Estimates for ideal, clean interfaces

- C2/c Cu6Sn5(001) on P6/mmm ScB2(11-20): ML-predicted r2SCAN+rVV10 W_sep 3 J/m2
- La (111) coating on LaAlO3 (11−20): ML-predicted r2SCAN+rVV10 (remark: this method failed a lab check: a work of adhesion's change between two substrates) W_sep 1.7 J/m2
- Pnma TiB (101)/P21/m ZrTe3 (001): ML-predicted r2SCAN+rVV10 W_sep 2.5 J/m2
- Fd-3m YPt2 (110)/F-43m InSb (110): ML-predicted r2SCAN+rVV10 (remark: this method failed a lab check: work of separation) W_sep 2.1 J/m2
- P3121 BaZnO2 (0001)/P63/mmc WSe2 (0001): ML-predicted r2SCAN+rVV10 W_sep 0.4 J/m2
- Pnma Pt2Ge3 (201)/Pnma MoGe2 (101): ML-predicted r2SCAN+rVV10 W_sep 2.6 J/m2
- Ca (001) coating on C-terminated Ti3AlC (111): ML-predicted r2SCAN+rVV10 (remark: this method has passed no lab check, and failed one on pairs that react) W_sep 2.3 J/m2
- I4/mmm WSi2(101) on Cmcm LaRh(001): ML-predicted r2SCAN+rVV10 W_sep 2.8 J/m2
- P63/mmc La (0001)/I4/mcm RbN3 (001): ML-predicted r2SCAN+rVV10 (remark: this method failed a lab check: work of separation) W_sep 0.9 J/m2
- I-42m Cu2WS4(001) on F-43m GaSb(100): ML-predicted r2SCAN+rVV10 W_sep 0.3 J/m2
- Fm-3m LaBi (100)/Fm-3m NbN (100): ML-predicted r2SCAN+rVV10 W_sep 1.2 J/m2
- F-43m AlSb (100)/I4/mmm Ba3In2O6 (001): ML-predicted r2SCAN+rVV10 W_sep 1.6 J/m2